Estimates for ideal, clean interfaces

| crystal | functional | remark | work of separation [J/m2] |
|---|---|---|---|
| R-3m PdCoO2(01-12) on Cmcm CaAg(001) | ML-predicted r2SCAN+rVV10 | - | 2.22 |
| Ag(001) on BaO(110) (rock salt structure) | ML-predicted r2SCAN+rVV10 | this method failed a lab check: a work of adhesion's change between two substrates | 0.92 |
| Pnnm CuSe2(010) on F-43m NbRuSb(110) | ML-predicted r2SCAN+rVV10 | this method failed a lab check: work of separation | 1.73 |
| tetragonal AlInAs2 (100) [zincblende (110)] with a monoclinic HfO2 (111) overlayer | ML-predicted r2SCAN+rVV10 | - | 1.24 |
| cubic Gd2Ti2O7 (100) with a tetragonal Bi2O2Te (112) overlayer | ML-predicted r2SCAN+rVV10 | - | 0.96 |
| Pm-3m MgPd(100) on Fm-3m YH2(111) | ML-predicted r2SCAN+rVV10 | - | 2.48 |
| cubic SrS (100) with a cubic KI (100) overlayer | ML-predicted r2SCAN+rVV10 | - | 0.24 |
| tetragonal Cr5B3 (001) with a tetragonal TaNi2 (110) overlayer | ML-predicted r2SCAN+rVV10 | - | 5.37 |
| tetragonal Ta2Si (211) with a TaN (10-11) [P-62m] overlayer | ML-predicted r2SCAN+rVV10 | - | 4.1 |
| cubic TiRu (100) with a cubic FeRh (100) overlayer | ML-predicted r2SCAN+rVV10 | - | 5.48 |
| Fm-3m TbAs(100) on R-3m LiRhO2(10-14) | ML-predicted r2SCAN+rVV10 | this method failed a lab check: work of separation | 1.9 |
| Pnma LaScO3(100) on F-43m BAs(110) | ML-predicted r2SCAN+rVV10 | - | 1.29 |
| Pm-3m YAg(111) on Fm-3m ThO2(111) | ML-predicted r2SCAN+rVV10 | this method failed a lab check: work of separation | 1.19 |
| Zr(0001) on NbC(001) (rock salt structure) | ML-predicted r2SCAN+rVV10 | this method has passed no lab check, and failed one on pairs that react | 3.5 |
| tetragonal HfO2 (100) with a hexagonal Os (10-11) overlayer | ML-predicted r2SCAN+rVV10 | this method failed a lab check: work of separation | 2.32 |
| tetragonal AuI (001) with a cubic Pt (100) overlayer | ML-predicted r2SCAN+rVV10 | this method failed a lab check: work of separation | 0.89 |
| hexagonal ScAl3C3 (10-12) with a tetragonal NbAs (001) overlayer | ML-predicted r2SCAN+rVV10 | this method failed a lab check: work of separation | 3.9 |
| tetragonal GeO2 (100) with a tetragonal ThCl4 (101) overlayer | ML-predicted r2SCAN+rVV10 | - | 0.25 |
| Fm-3m Rh2P(110) on P6/mmm ZrB2(10-11) | ML-predicted r2SCAN+rVV10 | - | 3.4 |
| orthorhombic Na2PtO2 (011) with a hexagonal Ti2AlC (0001) overlayer | ML-predicted r2SCAN+rVV10 | this method failed a lab check: work of separation | 2.38 |
| cubic Pd (100) with a trigonal Sc2C (0001) overlayer | ML-predicted r2SCAN+rVV10 | - | 4.87 |
| cubic InP (100) with a tetragonal BaTiO3 (110) overlayer | ML-predicted r2SCAN+rVV10 | - | 0.8 |
| tetragonal RuO2 (100) with a tetragonal NbGa3 (112) overlayer | ML-predicted r2SCAN+rVV10 | - | 2.44 |
| cubic TbZn (100) with a cubic Nb (110) overlayer | ML-predicted r2SCAN+rVV10 | - | 3.31 |